# Machine-learning estimates for real and hypothetical materials (not first-principles results)

When K2NpO2Cl4 [C2/m, no. 12] is calculated with ML-r2SCAN+rVV10 shifted to the HSE06 gap, the energy at which direct absorption first reaches 10 per micrometre is 4.81 eV.
When Ga2NbPt8 [C2/m, no. 12] is calculated with ML-r2SCAN meta-GGA, the energy width ΔE of the hyperbolic window is 0.000 eV.
We ran ML-r2SCAN + spin-orbit coupling on B3SbSe3 [P21/m, no. 11] and found that its band gap Eg including spin-orbit coupling (r2SCAN) is 0.65 eV.
We ran ML-r2SCAN meta-GGA on AlNi4GeO8 [P21212] and found that its largest shear piezoelectric strain coefficient is 0.69 pC/N.
We ran ML-r2SCAN meta-GGA on LaMgZnNbN4 [Cc, no. 9] and found that its first-order pressure coefficient of the electronic gap is 2 meV/GPa.
When C9H11BO4 [P-1, no. 2] is calculated with ML-r2SCAN meta-GGA, the reflectivity below the band gap is 0.0666.
We ran ML-r2SCAN+rVV10 on the Pb(111)–N-terminated TaN(0001) (tungsten carbide type) interface (remark: this method failed a lab check) and found that its angle of contact is 0 °.
We ran ML-r2SCAN meta-GGA on Ni-P-Fe-Co glass (24 at.% P, 9 at.% Fe and 5 at.% Co, balance Ni) (remark: a learned potential made the glass) and found that its mean bond length is 2.472 Å.
When MnPtRu2 [P4/mmm, no. 123] is calculated with ML-r2SCAN meta-GGA, the imaginary part of the interband dielectric function at 5 eV is 6.91.
We ran ML-r2SCAN+rVV10 on NaCsHfBr6 [P-31c] and found that its electron effective mass along the c axis is 12.3 m₀.
We ran ML-r2SCAN meta-GGA on Sb2PdGa [Fm-3m] and found that its CIELAB lightness L* is 88.3.
When PaNbInOF11 [Cmcm, no. 63] (at 300 kelvin) is calculated with ML-r2SCAN+rVV10, the percentage contribution of four-phonon processes to the scattering of heat-carrying phonons is 29.5.
We ran ML-r2SCAN meta-GGA on Hf3ZnC2Bi [P2/m] and found that its elastic tensor component C11 is 255 GPa.
When Sc3Ni6P5 [Pmmn] is calculated with ML-r2SCAN meta-GGA, the imaginary part of the interband dielectric function at 3 eV is 12.2.
We ran ML-r2SCAN meta-GGA on Ca7Mg2Cr2Au3 [P3, no. 143] and found that its −Re(ε)/Im(ε) at a wavelength of 633 nm is 0.76.
When 2H-NaTaS2 is calculated with ML-r2SCAN meta-GGA, the vibrational free energy at 200 K is 29.0 meV per atom.
When Pb6Zr6HCl18 [P1, no. 1] is calculated with ML-r2SCAN and HSE06, the effective e33 along the optimum direction is 0.47 C/m².
When CuTaF8 [Immm, no. 71] is calculated with ML-HSE06 hybrid DFT, the estimated minimum direct energy gap is 3.62 eV.
We ran ML-r2SCAN meta-GGA on Sr6Au2P [Pnnm, no. 58] and found that its reflectance (λ = 650 nm) is 46.5 %.
We ran ML-r2SCAN meta-GGA on Y2RhIr3Sn4 [P-4m2, no. 115] and found that its imaginary part of the interband dielectric function at 1.5 eV is 20.3.
When BaAgAu2Ga2 [P-3m1, no. 164] is calculated with ML-r2SCAN meta-GGA, the real part ε1 of the complex permittivity for 633 nm light is -3.7.
We ran ML-r2SCAN meta-GGA on LaPd2Au2 [I4/mmm] and found that its imaginary part of the interband dielectric function at 1 eV is 25.3.
We ran ML-r2SCAN meta-GGA on FeAsP [P21/c] (at 300 K) and found that its frequency ω at which the normalized cumulative κL reaches 90% is 236 cm^-1.
When a (0 1 1)-oriented surface of double perovskite Ca2CoTaO6 is calculated with ML-r2SCAN+U, the half the trace of the surface stress tensor (tensile positive) is 0.05 N/m.
When Ba3Pt2Sb4 [C2/m, no. 12] is calculated with ML-r2SCAN+rVV10, the elastic tensor component C11 is 81 GPa.
We ran ML-r2SCAN meta-GGA on ScRh2Al2 [P4/nmm, no. 129] and found that its position of the lowest plasmon resonance is 16.1 eV.
When Y2Cu4Au3Zn [P-4m2, no. 115] is calculated with ML-r2SCAN meta-GGA, the DOS at the Fermi level is 0.452 per eV per atom.
When Y3Nb2VSb6Rh6 [Cc, no. 9] is calculated with ML-r2SCAN meta-GGA, the elastic tensor component C44 is 60.2 GPa.
When CaLaPtCu [Amm2, no. 38] is calculated with ML-r2SCAN meta-GGA, the imaginary part of the interband dielectric function at 1 eV is 30.3.
We ran ML-HSE06 + spin-orbit coupling on the InxAl1−xAs (x = 0.0625)/ZnSe1−xTex (x = 0.3125) heterojunction, pseudomorphic on Ge(110) and found that its estimated Eg(ZnSe0.6875Te0.3125) is 1.87 eV.
We ran ML-r2SCAN+U+rVV10 on KPbMnCl6 [C2] and found that its V/N is 29.5 Å^3/atom.
When Li2ThF6 [Immm] (at 300 K) is calculated with ML-r2SCAN meta-GGA, the phonon thermal conductivity parallel to c is 3.49 W/(m K).